Estimated by a model fitted to DFT

{"formula": "zinc-blende AlAs", "case": "Zr at an Al site beside K at an Al site", "xc": "ML-HSE06", "remark": "shallow levels aren't counted", "ε(+1/0) − E_V [eV]": 0.59}
{"formula": "monoclinic HfO2", "case": "complex of a P_O substitution and Sc substituting for Hf", "xc": "ML-estimated HSE06", "remark": "shallow levels aren't counted", "transition level above valence band (0/-2) [eV]": 2.83}
{"formula": "wurtzite AlN", "case": "C on N's site next to Nb on Al's site", "xc": "estimated HSE06", "remark": "shallow levels aren't counted", "0/-1 thermodynamic level (from VBM) [eV]": 4.74}
{"formula": "rutile GeO2", "case": "Cu interstitial next to a Mn interstitial", "xc": "ML-estimated HSE06", "remark": "shallow levels aren't counted", "location of ε(+2/+1) above the valence band edge [eV]": 2.85}
{"formula": "wurtzite GaN", "case": "Ga_i-Ga_i pair", "xc": "surrogate HSE06", "remark": "shallow levels aren't counted", "transition level above valence band (+1/0) [eV]": 2.83}
{"formula": "α-quartz SiO2", "case": "S_O-Y_Si pair", "xc": "ML-estimated HSE06", "remark": "shallow levels aren't counted", "transition level above valence band (0/-1) [eV]": 3.48}
{"formula": "hexagonal La2O3", "case": "first-neighbour pair formed by one Cr atom in an interstitial position and an extra Cl atom between lattice sites", "xc": "ML-HSE06", "remark": "shallow levels aren't counted", "ε(-2/-3) − E_V [eV]": 5.23}
{"formula": "4H-SiC", "case": "substitutional chlorine on the carbon sublattice paired with antimony in place of one silicon atom", "xc": "surrogate HSE06", "remark": "shallow levels aren't counted", "+2/+1 level, VBM-referenced [eV]": 2.18}
{"formula": "β-Si3N4", "case": "Fe at a site normally held by Si as a nearest neighbour of Zn substituting for Si", "xc": "surrogate HSE06", "remark": "shallow levels aren't counted", "transition level above valence band (-2/-3) [eV]": 2.67}
{"formula": "anatase TiO2", "sg": "I41/amd", "case": "Lu on Ti's site next to P on Ti's site", "xc": "ML-estimated HSE06", "remark": "shallow levels aren't counted", "+1/0 charge-state transition energy above the VBM [eV]": 0.95}
{"formula": "diamond (C)", "case": "complex of a single C interstitial and one Si atom in place of a host C atom at nearest-neighbour separation", "xc": "ML-estimated HSE06", "remark": "shallow levels aren't counted", "transition level above valence band (-1/-2) [eV]": 4.59}
{"formula": "zinc-blende GaP", "sg": "F-43m", "case": "titanium atom occupying a gallium site paired with an extra, interstitial chromium atom", "xc": "ML-estimated HSE06", "remark": "shallow levels aren't counted", "0/-1 level relative to the VBM [eV]": 1.88}
{"formula": "bulk hexagonal BN", "case": "one Ba atom in place of a host B atom paired with a single P atom replacing B at nearest-neighbour distance", "xc": "ML-predicted HSE06", "remark": "shallow levels aren't counted", "+1/-1 ionization level above the VBM [eV]": 3.84}
{"formula": "antiferrodistortive SrTiO3", "case": "Be on the Sr site paired with an extra, interstitial Na atom", "xc": "ML-HSE06", "remark": "shallow levels aren't counted", "(+2/+1) level measured from the valence band maximum [eV]": 0.48}
{"formula": "rutile SnO2", "sg": "P42/mnm", "case": "Al substituting for Sn paired with substitutional C on the Sn sublattice", "xc": "ML-HSE06", "remark": "shallow levels aren't counted", "energy of the +2/+1 transition above the valence band top [eV]": 0.26}
{"formula": "β-Ga2O3", "case": "1NN complex of a single Li atom replacing Ga with one N atom in an interstitial position", "xc": "surrogate HSE06", "remark": "shallow levels aren't counted", "location of ε(+1/0) above the valence band edge [eV]": 1.46}
{"formula": "bixbyite In2O3", "sg": "Ia-3", "case": "B on the In sublattice adjacent to substitutional Mg on the In site", "xc": "ML-estimated HSE06", "remark": "shallow levels aren't counted", "position of the +1/0 level above the VBM [eV]": 0.67}
{"formula": "wurtzite ZnO", "case": "Sr_Zn substitution next to a V_O vacancy", "xc": "ML-predicted HSE06", "remark": "shallow levels aren't counted", "+2/0 thermodynamic level (from VBM) [eV]": 1.74}